Estimates, from a fitted model

Columns: ML-estimated melting point [K]; ML-estimated modulus of rigidity [gigapascals]; ML-estimated bulk modulus [GPa]
Tl3SbSe3: 624 6.4 19.2
BaPd: 1215 15 36.1
molybdenum triselenide (MoSe3) (space group Pna2_1): 1054 20 32.3
Tl2Sn(GeS3)2: 832 13 22.4
SeI4: 382 5.3 9.8
SnH17O3N5: 489 11 17.2
Rb3NdF6: 1257 13 31.3
rhodium(III) bromide (RhBr3) (space group C2/m): 716 13 23.2
Cu0.08Ag0.92I: 719 6.4 25.0
Gd4OsMg: 1226 26 57
Ni0.744Co0.186S: 1251 45 103
cesium hydrosulfide (CsSH): 619 7.3 14.0
CaYAl4Co5: 1482 66 112
NaPt2S4: 1098 20 48.4
La2IF7: 1188 24 65
Sc26Ru8In9: 1433 43 92
Tm26Ru8Pb9: 1526 36 74
TmGaO3 (space group R-3c): 2071 100 193
YFeTe3: 1283 21 39.7
Rb3YCl6: 1045 7.7 15.6
Sc4H2S7: 1275 27 46.8
Cs2SnCl4: 702 6.7 13.9
Ba2ZrOF6: 1535 32 64
Rb2TbTl2Br7: 764 6.1 13.1